orthorhombic BaSr2V3Br3O9 (space group Pnma, #62) was studied in ML-G0W0 with spin-orbit coupling, where its predicted energy gap equals 4.79 eV.

Within ML-HSE, monoclinic MgNbCl6 (space group P2/c, #13) is found to have a predicted energy gap of 1.75 eV.

Within ML-HSEsol, Mg3Al2O6 (space group P-43m) is found to have a predicted energy gap of 5.11 eV.

Within ML-HSE, tetragonal ZnAl2TiN4 (space group I-42m, #121) is found to have a predicted energy gap of 3.91 eV.

Within ML-HSE, cubic K3BiSb4Te9 (space group P213, #198) is found to have a predicted energy gap of 1.42 eV.

Within ML-DD-RSH-CAM with spin-orbit coupling, orthorhombic Na2AgAlP2 (space group Ibam, #72) is found to have a predicted energy gap of 2.02 eV.

orthorhombic Sc2In3Te3SeO2 (space group Immm, #71) was studied in ML-HSE, where its predicted energy gap equals 0.00 eV.

orthorhombic YScAl2O3N2 (space group Cmcm, #63) was studied in ML-HSE, where its predicted energy gap equals 3.25 eV.

orthorhombic K2Sc2Sb2S (space group Fmmm, #69) was studied in ML-HSE, where its predicted energy gap equals 0.09 eV.

orthorhombic YMgScO4 (space group Iba2, #45) was studied in ML-HSE, where its predicted energy gap equals 5.42 eV.

Within ML-HSE, triclinic YVSe2S2 (space group P-1, #2) is found to have a predicted energy gap of 1.70 eV.

monoclinic Cs3LaF7 (space group Cm, #8) was studied in ML-HSE, where its predicted energy gap equals 2.20 eV.

Within ML-HSE, cubic ScRhSe (space group F-43m, #216) is found to have a predicted energy gap of 0.62 eV.

Within ML-DD-r2SCANH with spin-orbit coupling, tetragonal C17H12F12N12 (space group I-4, #82) is found to have a predicted energy gap of 8.84 eV.

orthorhombic YPtB4 (space group Cmmm, #65) was studied in ML-HSE, where its predicted energy gap equals 0.00 eV.

La3ZnTiS7 (space group P63) was studied in ML-HSE, where its predicted energy gap equals 1.67 eV.